Output of a DFT surrogate for possibly hypothetical materials (not calculations)

Q: What does ML-HSE06 on a learned potential's paths give for vacancy-mediated fluorine self-diffusion in F4 Mn1 Sr1 (No. 140) (ion charge: -1, path: the easiest)?
A: The migration barrier is 0.13 eV.

Task: estimate the ML-r²SCAN on a learned potential's paths result for vacancy-mediated nitrogen self-diffusion in Al1 N1 Ti3 Zn2 (No. 227) (path: the easiest).
Answer: migration barrier 3.63 eV

Q: What does ML-HSE06 on a learned potential's paths give for Sr migration by the interstitial mechanism in Sr4As2O (I4/mmm) (charge: 2, path: the easiest)?
A: The migration barrier is 0.64 eV.

Task: estimate the ML-r²SCAN on a learned potential's paths result for O migration by the vacancy mechanism in ZrSn7O16 (Immm) (charge: -2, path: the easiest).
Answer: migration barrier 1.28 eV

Task: estimate the ML-r²SCAN+rVV10 on a learned potential's paths result for Se migration by the interstitial mechanism in CaMg2Se3 (Immm) (path: the easiest).
Answer: migration barrier 0.19 eV

Task: estimate the ML-r²SCAN on a learned potential's paths result for vacancy-mediated lithium self-diffusion in Li1 O4 Si1 V1 (No. 91) (ion charge: 2, path: the easiest).
Answer: migration barrier 0.79 eV

Task: estimate the ML-HSE06 on a learned potential's paths result for Ag(i) migration in Ag1 Ba1 Dy1 O3 (No. 63) (ion charge: 1, path: the easiest).
Answer: migration barrier 0.20 eV

Task: estimate the ML-HSE06 on a learned potential's paths result for Zn migration by the interstitial mechanism in ZnV2O6 (C2/m) (charge: 2, path: the easiest).
Answer: migration barrier 0.37 eV

Task: estimate the ML-HSE06 on a learned potential's paths result for F migration by the interstitial mechanism in Ra3La(CN2)2F5 (Cm) (charge: -1, path: the easiest).
Answer: migration barrier 0.34 eV

Task: estimate the ML-r²SCAN on a learned potential's paths result for C(i) migration in C6 Hg1 (No. 191) (path: the easiest).
Answer: migration barrier 0.72 eV

Q: What does ML-r²SCAN on a learned potential's paths give for C(i) migration in Al2 C1 Te1 (No. 122) (path: the easiest)?
A: The migration barrier is 1.30 eV.

Q: What does ML-r²SCAN+rVV10 on a learned potential's paths give for vacancy-mediated niobium self-diffusion in Nb5 S8 (No. 12) (path: the easiest)?
A: The migration barrier is 1.82 eV.

Q: What does ML-r²SCAN+rVV10 on a learned potential's paths give for vacancy-mediated strontium self-diffusion in Bi2 Ca4 O15 Sr4 Te6 (No. 2) (ion charge: 2, path: the easiest)?
A: The migration barrier is 1.50 eV.

Q: What does ML-r²SCAN+rVV10 on a learned potential's paths give for Ba migration by the vacancy mechanism in BaBiBO4 (C2/m) (charge: 2, path: the easiest)?
A: The migration barrier is 1.68 eV.

Q: What does ML-HSE06 on a learned potential's paths give for vacancy-mediated oxygen self-diffusion in Fe2 Mg1 O6 Y1 (No. 1) (ion charge: -2, path: the easiest)?
A: The migration barrier is 0.81 eV.

Q: What does ML-r²SCAN on a learned potential's paths give for vacancy-mediated oxygen self-diffusion in Be1 Bi1 La3 O7 (No. 115) (ion charge: -2, path: the easiest)?
A: The migration barrier is 0.61 eV.

Task: estimate the ML-r²SCAN on a learned potential's paths result for Ti migration by the interstitial mechanism in PtTi5Zn3 (P63/mcm) (path: the easiest).
Answer: migration barrier 0.34 eV

Task: estimate the ML-HSE06 on a learned potential's paths result for S(i) migration in Mn1 S3 Zr1 (No. 11) (path: the easiest).
Answer: migration barrier 0.68 eV

Task: estimate the ML-HSE06 on a learned potential's paths result for vacancy-mediated oxygen self-diffusion in Mo1 O2 (No. 62) (ion charge: -2, path: the easiest).
Answer: migration barrier 0.88 eV

Q: What does ML-r²SCAN on a learned potential's paths give for vacancy-mediated tellurium self-diffusion in Ag1 Sb2 Te4 (No. 166) (path: the easiest)?
A: The migration barrier is 0.85 eV.

Q: What does ML-r²SCAN on a learned potential's paths give for Ba migration by the vacancy mechanism in Ba3LaIrO6 (R-3c) (charge: 3, path: the easiest)?
A: The migration barrier is 1.60 eV.

Q: What does ML-r²SCAN on a learned potential's paths give for S migration by the interstitial mechanism in CrSc3S6 (R3) (path: the easiest)?
A: The migration barrier is 0.61 eV.

Q: What does ML-r²SCAN+U on a learned potential's paths give for O migration by the vacancy mechanism in Cu3O2(BO3) (P21/c) (charge: 3, path: the easiest)?
A: The migration barrier is 0.91 eV.

Q: What does ML-HSE06 on a learned potential's paths give for vacancy-mediated oxygen self-diffusion in Al1 Ca2 Nb1 O6 (No. 225) (ion charge: -2, path: the easiest)?
A: The migration barrier is 0.70 eV.